Learned estimates of DFT results for real and hypothetical materials (not calculations).

We ran ML-r²SCAN+rVV10 with HSE06 band edges on Mn on the Te site in Al$_{2}$Te$_{5}$ (space group C2/m) (in the growth that favours it most) (remark: further charges may be stable) and found that its formation energy with the Fermi level at midgap is 1.28 eV.
We ran ML-r2SCAN meta-GGA on Cr$_{3}$In$_{7}$GaSn$_{3}$O$_{26}$ (space group Cmmm) and found that its m$_{h}$* is 2.81 m0.
We ran ML-r2SCAN meta-GGA on ScGe3N5 (space group P21/m) and found that its estimated band-gap energy is 2.25 eV.
When In$_{8}$Ni$_{4}$Te$_{3}$IrO$_{24}$ (space group C2) is calculated with ML-HSE06, on the structure from r²SCAN+U, the electronic dielectric constant is 4.77.